Surrogate-model predictions

rock-salt TaC, Ni(C) diffusing via V(C) by surrogate r2SCAN => migration barrier 4.03 eV
SiGe, ordered as zinc blende (the real alloy is random), H_Ge-Sb_Si pair by ML-estimated HSE06 => E_B (neutral) 2.16 eV
zinc-blende GaSb, Nb_Ga-V_Ga pair with charge +2 by ML-predicted r2SCAN => rate-limiting migration barrier 1.84 eV
cassiterite (SnO2), Lu on Sn's site next to Mg on Sn's site by surrogate HSE06 (remark: shallow levels aren't counted) => transition level below conduction band (0/-1) 1.67 eV
monoclinic Ga2O3, P_O-Se_O pair by ML-estimated HSE06 (remark: shallow levels aren't counted) => position of the +5/+3 level above the VBM 1.14 eV
polar orthorhombic HfO2, complex of C on the O sublattice and one Lu atom in place of a host Hf atom at nearest-neighbour separation by estimated HSE06 (remark: shallow levels aren't counted) => transition level below conduction band (-2/-3) 2.63 eV
GaN, Cr_int(+4), wurtzite by ML-r2SCAN => migration enthalpy 1.87 eV
Sc2O3 [Ia-3], migration of interstitial Ge, bixbyite, charge -2 by ML-HSE06 => migration barrier 1.49 eV
Ge, pair made of a substitutional In dopant and vanadium at an interstitial site by ML-HSE => binding energy of the complex for (In_Ge-vanadiumᵢ) (q = 0) from In_Ge (q = -1) + vanadiumᵢ (q = +1) (energy released on pairing) 0.54 eV
baddeleyite (ZrO2), Te at a site normally held by O and a single P atom replacing O side by side by surrogate HSE06 => association energy for P_O(-1) + Te_O(-1) → P_O–Te_O(-2) 0.55 eV
crystalline InGaZnO4, with Ga and Zn ordered in rows, nearest-neighbor pair of a Re atom occupying an In site and substitutional Nb on the Zn sublattice by estimated HSE06 => neutral complex dissociation energy 0.33 eV
4H-SiC, N on C's site next to interstitial Be by surrogate HSE06 => binding energy with the Fermi level at the conduction band's bottom 0.42 eV
Ir [Fm-3m], Sc(Ir) diffusing via V(Ir), fcc by ML-estimated r2SCAN => migration barrier 2.53 eV
β-Si3N4, Re on Si's site next to Se on N's site by estimated HSE06 => binding energy (positive if they attract) (Re_Si(-1) + Se_N(-1) → Re_Si–Se_N(-2)) 1.73 eV
ZnTe [F-43m], interstitial Ge atom, q = +1, zinc-blende by ML-r2SCAN => rate-limiting migration barrier 0.59 eV
SiO2, C(i) carrying total charge +2, α-quartz by ML-predicted HSE06 => migration energy 1.48 eV
wurtzite AlN, zinc on the aluminum site beside carbon in place of one nitrogen atom by ML-HSE06 (remark: shallow levels aren't counted) => transition level below conduction band (+2/0) 4.49 eV
Si2N2O, +1 state of interstitial Ge atoms, orthorhombic by surrogate r2SCAN => migration barrier 0.73 eV
zinc-blende InP [F-43m], C on In's site next to interstitial Mn by estimated HSE06 => binding energy (positive if they attract) (C_In(+1) + Mn_i(+2) → C_In–Mn_i(+3)) 0.08 eV
diamond cubic Si [Fd-3m], interstitial C next to interstitial vanadium (V, which isn't a vacancy) by ML-estimated HSE06 hybrid DFT (remark: shallow levels aren't counted) => charge-state transition level (0/-1) referenced to the VBM 1.06 eV
TiO2 [I41/amd], interstitial iron diffusion, anatase, charge +2 by surrogate r2SCAN => hopping barrier for long-range diffusion 0.8 eV
Y3Al5O12 [Ia-3d], Be on interstitial sites carrying total charge +2, garnet by ML-r2SCAN => activation energy for migration 0.89 eV
BeO [P63mc], migration of interstitial Sr, wurtzite, charge +2 by surrogate r2SCAN => migration barrier 1.53 eV
zinc-blende GaP, H atom at an interstitial site beside Be in place of one Ga atom by surrogate HSE06 => binding energy for all-neutral constituents 2.65 eV
c-BN, nearest-neighbor pair of a H_i interstitial and a Mn_B substitution by ML-estimated HSE06 => defect-pair binding energy for Mn_B(0) + H_i(+1) → Mn_B–H_i(+1) 1.55 eV
In2O3 [Ia-3], As(O) diffusing via V(O) [-1], bixbyite by surrogate HSE06 => energy barrier for diffusion (excluding formation) 2.99 eV
periclase (MgO), complex of gallium substituting for oxygen and a S_O substitution by estimated HSE06 (remark: shallow levels aren't counted) => thermodynamic charge transition level (0/-1) from the valence band 3.92 eV
Hf0.5Zr0.5O2 in hafnia's polar orthorhombic form, with Hf and Zr in alternate (001) planes, single Na atom replacing Zr immediately neighbouring Si at a site normally held by Hf by ML-HSE06 => binding energy of the neutral pair 1.39 eV
cuprite Cu2O, Ga on Cu's site next to Mn on Cu's site by ML-HSE06 => binding energy with the Fermi level at the conduction band's bottom 0.2 eV
molybdenite (MoS2) [P63/mmc], Re atom occupying a Mo site next to an extra, interstitial Li atom by estimated HSE06 => association energy for Re_Mo(0) + Li_i(+1) + e⁻ → Re_Mo–Li_i(0) -0.05 eV
La2O3 [P-3m1], Cl on O moving with a neighbouring V_O [-1], hexagonal by surrogate HSE06 => hopping barrier for long-range diffusion 2.91 eV
ZnO [P63mc], Fe migration by the vacancy mechanism, wurtzite, on Zn's site, paired with a vacancy of Zn, charge -1 by estimated r2SCAN => diffusion barrier 1.18 eV